Estimates, from a fitted model

For each compound: ML-estimated Debye characteristic temperature [kelvins]; ML-estimated bulk modulus [GPa]; ML-estimated heat of formation [eV/atom]
TlMn2S2 (space group I4/mmm): 200 40.2 -0.79
SrP2Se6: 178 25.8 -0.66
TaOsGe: 269 242 -0.36
BeSiSb2: 335 66 -0.01
Se0.49Te0.51: 156 18.6 -0.03
CdPbO3: 283 136 -1.1
FePd2S2 (space group P21/m): 272 120 -0.42
Ta3P2O10: 399 99 -2.8
V3.1Ga0.9: 415 153 -0.24
Sr3In2As4: 237 46.3 -0.9
Mo0.72Re0.28: 403 301 0.00
Hf0.95Sc0.05 (space group P63/mmc): 240 107 -0.06
Mn4CoO (space group C2/m): 423 123 -0.59
Fe0.22Ni0.78 (space group Fm-3m): 454 182 -0.09
AlAs0.11Sb0.89: 302 58 -0.29
Mg8B5I0.99Cl0.01N10: 522 92 -1.1